Surrogate-model predictions

Q: What does estimated HSE06 give for Al occupying one Si site paired with one Ga atom in place of a host Si atom at nearest-neighbour distance in orthorhombic Si2N2O?
A: The pair binding energy at total charge 0 is 0.4 eV.

Q: What does surrogate HSE06 give for a single F atom replacing Se as a nearest neighbour of the Ni_i defect in zinc-blende ZnSe?
A: The equilibrium binding energy at mid-gap is 0.43 eV.

Q: What does ML-predicted HSE06 give for Ge on Sn's site next to Y on Sn's site in litharge-type SnO?
A: The reaction energy gain for Ge_Sn(0) + Y_Sn(+1) → Ge_Sn–Y_Sn(+1) is 0.09 eV.

Q: What does ML-HSE06 give for the W_Zr substitutional defect in the first coordination shell of the Y_Zr substitutional defect in monoclinic ZrO2?
A: The binding energy (positive if they attract) (W_Zr(-1) + Y_Zr(-1) → W_Zr–Y_Zr(-2)) is -0.12 eV.